Estimated by a model fitted to DFT

[estimated r²SCAN+rVV10] Cr (110) on top of V-terminated V3Si (111) (remark: this method has passed no lab check, and failed one on pairs that react): interfacial work of separation = 4.14 J/m²
[estimated r²SCAN+rVV10] Im-3m Ta(100) on P21/c La2SiO5(100) (remark: this method failed a lab check: work of separation): interfacial work of separation = 1.67 J/m²
[estimated r²SCAN+rVV10] Sr(111) on Si-ended W5Si3(110) (W5Si3 structure) (remark: this method has passed no lab check, and failed one on pairs that react): interfacial work of separation = 1.85 J/m²
[estimated r²SCAN+rVV10] tetragonal Ag4SiO4 (111)/orthorhombic NaAlF4 (010): interfacial work of separation = 0.48 J/m²
[estimated r²SCAN+rVV10] Fm-3m Co2FeAl(110) on C2/c BiO2(100) (remark: this method failed a lab check: work of separation): interfacial work of separation = 0.76 J/m²
[estimated r²SCAN+rVV10] tetragonal ZrH2 (101)/orthorhombic Zr3AlN (021): interfacial work of separation = 2.87 J/m²
[estimated r²SCAN+rVV10] Pm-3m FeNi3(100) on Pm-3m RbCaF3(100) (remark: this method failed a lab check: work of separation): interfacial work of separation = 0.64 J/m²
[estimated r²SCAN+rVV10] P63/mcm Hf5Ge3(10-10) on P63/mmc Ti2InN(0001): interfacial work of separation = 4.3 J/m²
[estimated r²SCAN+rVV10] tetragonal Nb5Te4 (100)/cubic Sc4C3 (110) (remark: this method failed a lab check: work of separation): interfacial work of separation = 1.3 J/m²
[estimated r²SCAN+rVV10] trigonal BeF2 (10-10)/hexagonal GaN (10-10): interfacial work of separation = 1.58 J/m²
[estimated r²SCAN+rVV10] Pnnm InS(100) on Fm-3m Rb2Se(110): interfacial work of separation = 0.51 J/m²
[estimated r²SCAN+rVV10] rhombohedral InSe (0001)/orthorhombic TlI (111): interfacial work of separation = 0.22 J/m²
[estimated r²SCAN+rVV10] Pm-3m TbZn(100) on Fm-3m CsF(100) (remark: this method failed a lab check: work of separation): interfacial work of separation = 0.59 J/m²
[estimated r²SCAN+rVV10] P63/mmc Ho(0001) on Pm-3m VRh3(100): interfacial work of separation = 4.49 J/m²
[estimated r²SCAN+rVV10] RuAl (110) on top of WSi2 (101) (remark: this method has passed no lab check, and failed one on pairs that react): interfacial work of separation = 4.03 J/m²
[estimated r²SCAN+rVV10] tetragonal TiAl (110)/tetragonal Nb4O5 (100): interfacial work of separation = 3.05 J/m²
[estimated r²SCAN+rVV10] P42/mnm MgF2(100) on Pnma Mg2SiO4(100): interfacial work of separation = 1.54 J/m²
[estimated r²SCAN+rVV10] monoclinic ZrTe3 (10-1)/tetragonal Ti2N (111): interfacial work of separation = 2.48 J/m²
[estimated r²SCAN+rVV10] rhombohedral CuRhO2 (01-12)/orthorhombic BaGeO3 (001): interfacial work of separation = 1.37 J/m²
[estimated r²SCAN+rVV10] Pm-3m TaIr3(111) on P63/mmc WSe2(0001) (remark: this method failed a lab check: work of separation): interfacial work of separation = 1.37 J/m²
[estimated r²SCAN+rVV10] tetragonal MoSi2 (001)/zircon-type ZrSiO4 (110) (remark: this method failed a lab check: work of separation): interfacial work of separation = 1.1 J/m²
[estimated r²SCAN+rVV10] orthorhombic ZrPtGe (101)/monoclinic HgCdO2 (11-1) (remark: this method failed a lab check: work of separation): interfacial work of separation = 2.82 J/m²
[estimated r²SCAN+rVV10] CsCl-type SmRh (111)/rhombohedral PdCoO2 (0001): interfacial work of separation = 4.62 J/m²
[estimated r²SCAN+rVV10] cubic ZrMo2 (100)/rutile RuO2 (101): interfacial work of separation = 5.19 J/m²
[estimated r²SCAN+rVV10] orthorhombic CaAg (111)/SiO2 (100) [I-42d] (remark: this method failed a lab check: work of separation): interfacial work of separation = 2.7 J/m²
[estimated r²SCAN+rVV10] rhombohedral PdCoO2 (0001)/orthorhombic BaBr2 (001) (remark: this method failed a lab check: work of separation): interfacial work of separation = 1.22 J/m²
[estimated r²SCAN+rVV10] I4/mmm Ca4Bi2O(001) on Cmc21 Ag2GeS3(100): interfacial work of separation = 0.95 J/m²
[estimated r²SCAN+rVV10] cubic NaCl (110)/trigonal Pr2O3 (0001): interfacial work of separation = 0.53 J/m²
[estimated r²SCAN+rVV10] P-3m1 HfTe2(0001) on P2/c ZnWO4(110) (remark: this method failed a lab check: work of separation): interfacial work of separation = 0.38 J/m²
[estimated r²SCAN+rVV10] cubic Lu2O3 (110)/cubic Y2O3 (110): interfacial work of separation = 2.75 J/m²
[estimated r²SCAN+rVV10] L12 ScRh3 (100)/tetragonal NbP (001): interfacial work of separation = 5.03 J/m²
[estimated r²SCAN+rVV10] cubic FeNi3 (100)/tetragonal BaSrTi2O6 (110) [perovskite (100)] (remark: this method failed a lab check: work of separation): interfacial work of separation = 2.36 J/m²